The numbers that follow are not calculations or measurements: all are machine-learned estimates of what the specified method would give. Some random noise has been added.

At the estimated DFT-HSE06 level, the binding energy (positive if they attract) (between neutral defects) for Y_Sr-Cuᵢ in antiferrodistortive STO is about 1.0 eV.
For reference, the estimated DFT-HSE06 binding energy (positive if they attract) (between neutral defects) for Ge on In's site next to interstitial Mn in CuAu-I ordered InGaAs2 (P-4m2, an ordered alloy) is 0.0 eV.
If you need the binding energy (positive if they attract) (between neutral defects) for a nearest-neighbor v_{Se}–Ge_{Zn} pair in cubic zinc(II) selenide, estimated DFT-HSE06 gives 2.3 eV.
We report the estimated DFT-HSE06 binding energy of the complex (neutral pair from neutral constituents, positive if bound) for P on O's site next to interstitial Cr in hexagonal La2O3 (P-3m1) as 4.2 eV.
With the estimated DFT-HSE06 functional, the pair binding energy for neutral pair from neutral constituents (positive if bound) for the Sc-Ru pair (ScIn–RuIn) in ZB InP works out to 0.3 eV.
In the case of the complex formed by chromium at an interstitial site and zinc at an interstitial site in C-type Sc2O3, the pairing energy for neutral defects (positive if bound) from estimated DFT-HSE06 is about 1.1 eV.
Estimated pairing energy for neutral defects (positive means attraction) for Br on O's site next to interstitial Al in alpha-quartz GeO2 (P3121) (estimated DFT-HSE06): -0.1 eV.
The estimated DFT-HSE06 functional places the pair binding energy for neutral pair from neutral constituents (positive = bound) for a Si substitutional on Hf neighboring a Se substitutional on O (Si_{Hf}–Se_{O}) in monoclinic hafnium(IV) oxide (P2_1/c, No. 14) at about 2.18 eV.
The association energy (neutral defects, isolated defects minus complex) for a missing O atom neighboring Bi at the Zr position in tetragonal ZrSiO4 (I41/amd, tetragonal), according to estimated DFT-HSE06, is 3.0 eV.
For the binding energy (positive if they attract) (between neutral defects) for a pair made of a La-on-In substitution and a Sb-on-As substitution (LaIn–SbAs) in CuAu-type InGaAs2 (atomically ordered alloy), the estimated DFT-HSE06 value is 0.5 eV.
Density functional theory with estimated DFT-HSE06 puts the pairing energy for neutral defects (energy cost of separating the pair) for interstitial Al next to interstitial Hf in hexagonal La2O3 (P-3m1) at about -0.2 eV.
This section concerns interstitial Cr next to interstitial Pt in rutile SnO2 (P42/mnm), whose binding energy of the complex (positive if bound) for neutral defects in estimated DFT-HSE06 is 1.2 eV.
For the complex binding energy (neutral defects, > 0 is attractive) for an Al–Au defect pair (Alᵢ–Auᵢ) in baddeleyite (ZrO₂), the estimated DFT-HSE06 value is 2.6 eV.
